# Neural-network predictions (not first-principles results)

Crystal & Theory & Remark & Formation energy [eV per atom] \\
\hline
amorphous In62S20Si18 oxide & ML-r2SCAN+rVV10 & a learned potential made the glass & -2.1 \\
a-Se$_{61}$Te$_{24}$Sb$_{15}$ & ML-r2SCAN+rVV10 & a learned potential made the glass & 0.0 \\